compound & space group & functional & predicted E$_{g}$ (with SOC) [eV] \\
\hline
SrHf$_{2}$Zn & I4/mmm & ML-r2SCAN & 0.0 \\